A fitted model's guesses for materials that may not exist (not first-principles results):

ML-r²SCAN run on Sc₈NSe₃S₃ (R-3m, #166) finished: unscreened plasma energy (minimum over polarisation directions) = 1.93 eV
ML-r2SCAN+rVV10 run on Ag₄Sn₈Ge₃Pd₄Au (P2₁/m, #11) finished: unscreened plasma energy (minimum over polarisation directions) = 3.59 eV
ML-r²SCAN run on LaLiCa6 (Cm) finished: unscreened plasma energy (minimum over polarisation directions) = 1.51 eV
ML-r²SCAN run on Al11Zn6FeCo4W4 (P-6m2) finished: unscreened plasma energy (minimum over polarisation directions) = 1.62 eV
ML-r²SCAN run on Ta₃Al₆Zn₁₀Sn₁₂Mo₃ (P4/mmm, #123) finished: unscreened plasma energy (minimum over polarisation directions) = 1.82 eV
ML-r²SCAN run on Mg₅Cu₄Ga (P4/mmm, #123) finished: unscreened plasma energy (minimum over polarisation directions) = 7.10 eV
ML-r²SCAN run on PdVS₂ (R-3m, #166) finished: unscreened plasma energy (minimum over polarisation directions) = 1.98 eV
ML-r2SCAN+rVV10 run on LaCuTe (P4/nmm, #129) finished: unscreened plasma energy (minimum over polarisation directions) = 1.02 eV
ML-r²SCAN run on Tb₂Th₂Co₃Cu₂Ge₂ (P4/nmm, #129) finished: unscreened plasma energy (minimum over polarisation directions) = 1.83 eV
ML-r²SCAN run on Y₃Zn₃Ga (Cmmm, #65) finished: unscreened plasma energy (minimum over polarisation directions) = 2.28 eV
ML-r²SCAN run on Ni₂AlTe₄ (Imma, #74) finished: unscreened plasma energy (minimum over polarisation directions) = 2.32 eV
ML-r²SCAN run on BaNiIn₃ (I4mm, #107) finished: unscreened plasma energy (minimum over polarisation directions) = 4.20 eV
ML-r²SCAN run on Zr2GaAgO (P4/mbm) finished: unscreened plasma energy (minimum over polarisation directions) = 2.41 eV
ML-r²SCAN run on Zn2Pd3PtSb4 (P-4m2) finished: unscreened plasma energy (minimum over polarisation directions) = 4.23 eV
ML-r²SCAN run on Ca₄Sn₃IrAu₃ (Cmmm, #65) finished: unscreened plasma energy (minimum over polarisation directions) = 2.34 eV
ML-r²SCAN run on Ti₆Ni₅As₃P₂ (P2₁/m, #11) finished: unscreened plasma energy (minimum over polarisation directions) = 1.55 eV